Machine-learning estimates, not calculations

Within estimated HSE06, a C–In defect pair (C_i–In_Si) in 4H-carborundum is found to have a binding energy E_b (energy cost of separating the pair) for (In_Si-C_i)′′ from In_Si′ + C_i′ of -0.28 eV. Within surrogate HSE06, a Sn–Mg defect pair (Sn_Al–Mg_Al) in theta-aluminium oxide (remark: shallow levels aren't counted) is found to have a (1+/0) donor level below the conduction band of 6.44 eV. A Ta–C defect pair (Ta_Hf–C_Hf) in monoclinic hafnium dioxide was studied in estimated HSE06, where its binding energy E_b (energy cost of separating the pair) for (C_Hf-Ta_Hf)^•• from C_Hf^• + Ta_Hf^• equals 0.29 eV.